ML-r2SCAN with hybrid band edges gives amorphous P0.7La0.3O2.2 on 3C-SiC (remark: a learned potential made the glass; this method failed a lab check) a conduction-edge offset (P₀.₇La₀.₃O₂.₂ minus 3C-SiC) of 4.05 eV.

ML-r2SCAN+rVV10 gives K₃La₃P₂N₂O₁₄ (space group P1̄, no. 2) an effective mass of a hole (m*h) of 14.6 m_0.